compound & symmetry & functional & imaginary dielectric function ε$_2$ (interband only) at 1.5 eV \\
\hline
GaSrZn & P4/nmm, No. 129 & ML-r2SCAN+rVV10 & 23.0 \\